According to ML-r2SCAN meta-GGA, Ta6O (space group C2/c, no. 15) has an AU of 0.187.